Estimates from a network trained on simulations (not simulated directly):

With ML-r2SCAN meta-GGA, we obtain for the (10-12) surface plane of MgZn2-type ZrRe2 an electron work function of 4.01 eV.